Surrogate-model predictions

Q: What does surrogate r2SCAN+rVV10 give for a film of 6H SiC (10-10) on rhombohedral NiCl2 (0001)?
A: The work per unit area to separate the interface into two free surfaces is 0.34 J/m2.

Q: What does surrogate r2SCAN+rVV10 give for a film of tetragonal Hf3Ge (110) on orthorhombic Ru2Si (001)?
A: The work per unit area to separate the interface into two free surfaces is 5.23 J/m2.

Q: What does surrogate r2SCAN+rVV10 give for Pm-3m Ti3AlN(110) on Im-3m Li(100)?
A: The work per unit area to separate the interface into two free surfaces is 2.11 J/m2.

Q: What does surrogate r2SCAN+rVV10 give for a film of hexagonal Tc (0001) on cubic Ir (110)?
A: The work per unit area to separate the interface into two free surfaces is 5.43 J/m2.

Task: estimate the surrogate r2SCAN+rVV10 result for a film of B2 ErMg (100) on rhombohedral PdCoO2 (01-12).
Answer: work per unit area to separate the interface into two free surfaces 4.04 J/m2

Task: estimate the surrogate r2SCAN+rVV10 result for a film of Sr (111) on ZrO2 (110) (polar orthorhombic hafnia structure) (remark: this method failed a lab check: a work of adhesion's change between two substrates).
Answer: reversible work per unit area to separate the interface into two free surfaces 1.35 J/m2

Q: What does surrogate r2SCAN+rVV10 give for a film of fcc Ag (111) on cubic NiAl (111)?
A: The work per unit area to separate the interface into two free surfaces is 2.44 J/m2.

Q: What does surrogate r2SCAN+rVV10 give for a film of MoSi2-type TaNi2 (001) on tetragonal ZnGeAs2 (110) (remark: this method failed a lab check: work of separation)?
A: The work per unit area to separate the interface into two free surfaces is 2.84 J/m2.

Task: estimate the surrogate r2SCAN+rVV10 result for a film of tetragonal YSi2 (001) on tetragonal Rb2CaH4 (001) (remark: this method failed a lab check: work of separation).
Answer: work per unit area to separate the interface into two free surfaces 0.36 J/m2

Q: What does surrogate r2SCAN+rVV10 give for a film of TiSi2 (010) (Cmcm) on tetragonal Cr5B3 (001)?
A: The work per unit area to separate the interface into two free surfaces is 5.9 J/m2.

Q: What does surrogate r2SCAN+rVV10 give for a film of orthorhombic VB (010) on trigonal TiTe2 (0001)?
A: The work per unit area to separate the interface into two free surfaces is 2.12 J/m2.

Task: estimate the surrogate r2SCAN+rVV10 result for a film of Ce (001) on NiGe (210) (MnP type) (remark: this method has passed no lab check, and failed one on pairs that react).
Answer: reversible work per unit area to separate the interface into two free surfaces 3.04 J/m2

Q: What does surrogate r2SCAN+rVV10 give for I-42d AgInSe2(101) on Fm-3m RbCl(110)?
A: The work per unit area to separate the interface into two free surfaces is 0.39 J/m2.

Task: estimate the surrogate r2SCAN+rVV10 result for a film of trigonal Zr5Te6 (11-20) on cubic Cs2SnCl6 (110) (remark: this method failed a lab check: work of separation).
Answer: work per unit area to separate the interface into two free surfaces 1.13 J/m2

Q: What does surrogate r2SCAN+rVV10 give for Im-3m Nb(110) on Pnma ThS2(001) (remark: this method failed a lab check: work of separation)?
A: The work per unit area to separate the interface into two free surfaces is 2.48 J/m2.

Task: estimate the surrogate r2SCAN+rVV10 result for a film of rock-salt ThSe (100) on rhombohedral Ni3Se2 (10-11).
Answer: work per unit area to separate the interface into two free surfaces 2 J/m2

Q: What does surrogate r2SCAN+rVV10 give for a film of Sb (0001) on MoB2 (10−14) (rhombohedral MoB2 type) (remark: this method has passed no lab check, and failed one on pairs that react)?
A: The reversible work per unit area to separate the interface into two free surfaces is 1.19 J/m2.

Q: What does surrogate r2SCAN+rVV10 give for a film of cubic Ir (100) on bcc W (110)?
A: The work per unit area to separate the interface into two free surfaces is 7.22 J/m2.

Task: estimate the surrogate r2SCAN+rVV10 result for a film of stannite Ag2ZnSnS4 (001) on hexagonal ZnO (11-20).
Answer: work per unit area to separate the interface into two free surfaces 1.03 J/m2

Task: estimate the surrogate r2SCAN+rVV10 result for a film of hexagonal Nb2GaC (10-10) on rhombohedral YOF (0001) (remark: this method failed a lab check: work of separation).
Answer: work per unit area to separate the interface into two free surfaces 0.67 J/m2

Task: estimate the surrogate r2SCAN+rVV10 result for P42/m PdS(001) on I4/mmm Ba2SnO4(001).
Answer: work per unit area to separate the interface into two free surfaces 0.96 J/m2

Task: estimate the surrogate r2SCAN+rVV10 result for Im-3m Na(110) on R-3m SrZrN2(10-14) (remark: this method failed a lab check: work of separation).
Answer: work per unit area to separate the interface into two free surfaces 0.49 J/m2

Q: What does surrogate r2SCAN+rVV10 give for a film of cubic DyH2 (110) on monoclinic InTaO4 (110) (remark: this method failed a lab check: work of separation)?
A: The work per unit area to separate the interface into two free surfaces is 2.66 J/m2.

Q: What does surrogate r2SCAN+rVV10 give for a film of hexagonal MoC (10-10) on tetragonal Cu2CdSiTe4 (001) (remark: this method failed a lab check: work of separation)?
A: The work per unit area to separate the interface into two free surfaces is 1.13 J/m2.